Approximate values from a learned model for real and hypothetical materials (not first-principles results):

Compound  Symmetry  Case  Functional  Remark  Result
Sn₂GeSiAs₄  I4̄, no. 82  -  ML-GW (G0W0@r2SCAN)  -  estimated E_gap 0.71 eV
VSe₂ contact to phosphorene monolayer  -  -  ML-r2SCAN+rVV10  -  unrelaxed work of separation W_sep 0.32 J/m2
MgSc₃Ti₄Pt₂₄  Pmm2, no. 25  -  ML-r2SCAN meta-GGA  -  modulus of rigidity 99 GPa
a-Se₄₀Te₃₄Ge₁₅Ga₁₁  -  -  ML-r2SCAN+D3  a learned potential made the glass  estimated gap without tail states 1.21 eV
rubidium metaarsenite  Pbcm, no. 57  -  ML-GW (G0W0@r2SCAN)  -  estimated E_gap 6.44 eV
interface of β-(Al₀.₇₅In₀.₂₅)₂O₃ with β-(In₀.₂₅Ga₀.₇₅)₂O₃ (substrate: β-In₀.₂₅Ga₁.₇₅O₃(2̄01))  -  -  an ML model of a dielectric-dependent hybrid + spin-orbit coupling  this method failed a lab check  conduction-band offset (β-In₀.₅Ga₁.₅O₃ minus β-Al₁.₅In₀.₅O₃) -1.10 eV
Cu₂ZnSiTe₃S  Cm, no. 8  cobalt substitutional on zinc (Co_Zn)  ML-HSE06 hybrid DFT  further charges may be stable  (1+/0) charge transition level above the VBM 0.01 eV
(103)-oriented Li₂RhAl surface  P4/mmm, no. 123  -  ML-r2SCAN meta-GGA  -  WF 3.41 eV
ScNi₂Ga/diamond(110)  -  -  ML-r2SCAN meta-GGA  -  areal energy density of the interface 3.49 J/m2
interface of K₀.₅Ag₀.₅NbO₃ with Ba₀.₅Pb₀.₅Zr₀.₅Ge₀.₅O₃ (substrate: LaScO₃(001))  -  -  an ML model of a dielectric-dependent hybrid + spin-orbit coupling  this method failed a lab check  conduction-band offset (Ba₀.₅Pb₀.₅Zr₀.₅Ge₀.₅O₃ minus K₀.₅Ag₀.₅NbO₃) 1.91 eV
trigonal BaZnO₂(011̄2) on orthorhombic AlGaN₂(010) [wurtzite (10-10)]  -  -  ML-r2SCAN+rVV10 with HSE06 band edges  -  valence-band offset (BaZnO₂ minus AlGaN₂) -0.31 eV
Be(0001)/thortveitite-type Sc₂Si₂O₇(110)  -  -  ML-r2SCAN+rVV10 with HSE06 band edges  -  barrier height ΦBn 1.95 eV